ML-r2SCAN gives Cu$_{2}$AsPO$_{7}$ (P-1) a heat of formation of -1.47 eV/atom.